Estimates, from a fitted model

ML-estimated shear wave velocity [km s⁻¹]
Mg2Si0.49Ge0.125Sn0.375Bi0.01 3.74
NbBi2Br11 1.16
CuNiSeS4 2.67
FeSbTe 3.02
NbCoBi 2.28
Li3Ir 1.99
Hf2In 2.24
Ni4Sb5.42Sn6.58 2.32